Pd8Ag2Tl in C2/m by ML-r2SCAN meta-GGA → average volume per atom 15.9 Å3/atom
high-temperature monoclinic bismuth phosphate by ML-r2SCAN meta-GGA → average volume per atom 13.7 Å3/atom
La3CoZn8 in R3m by ML-r2SCAN meta-GGA → average volume per atom 18.8 Å3/atom
Ba3Li14Al2TeO11 in R3 by ML-r2SCAN meta-GGA → average volume per atom 12.1 Å3/atom
TaIr2Mn in I4/mmm by ML-r2SCAN meta-GGA → average volume per atom 14.9 Å3/atom
(PO2)MoOF5 in Cm by ML-r²SCAN+rVV10 → average volume per atom 13.2 Å3/atom
InSi3As in P-42m by ML-r²SCAN+rVV10 → average volume per atom 22.9 Å3/atom
BiSrO3 in R3 by ML-HSE06 hybrid DFT → average volume per atom 16.5 Å3/atom